Learned estimates of DFT results for materials that may not exist:

## amorphous Si76B19W5
ML-r2SCAN results
remark: a learned potential made the glass
density: 4.4 g/cm³